Approximate values from a learned model (not calculations):

When C6H14O4N4S in C2/c is calculated with ML-r2SCAN+rVV10, without spin-orbit coupling, averaged at 300 K, over all directions, the average hole effective mass is 9.5 m0.
We ran ML-r2SCAN on amorphous Co68Br26Hf6 (remark: a learned potential made the glass) and found that its mass density (ρ) is 7.73 g cm⁻³.
We ran ML-HSE06 on ScCrGe₂ in Pbam, #55 and found that its predicted Eg is 0.00 eV.
We ran ML-r2SCAN on MgNi (110) in Pm-3m, #221 and found that its E_surf is 1.37 J/m^2.